Estimates, from a fitted model

Columns: ML-estimated bulk modulus [GPa]; ML-estimated highest Γ-point phonon frequency [meV]
RhPd3 is 203, 26.8
Gd5Tm11O24 is 145, 77.7
Mg0.85Pt0.15H1.96 is 51, 216
Mn2.91Cr0.03Ge is 71, 33.2
NH4V4O6Br is 78, 268
B5.9Al0.1As is 156, 127
Yb0.5Lu0.5 is 24.5, 14.6
BaGa2O4 is 82, 100